Properties predicted by machine learning for known or invented materials (not first-principles results):

Formula, Symmetry, Method, Result
Si4W2Al3C3, C2/c, ML-r²SCAN, imaginary dielectric function ε2 (interband only) at 1.5 eV 12.9
H2 Mg1 O6 Pb1 S1, "P2₁/m, #11", ML-r2SCAN+rVV10, phonon contribution to the Helmholtz free energy (T = 100 K) 120.9 meV per atom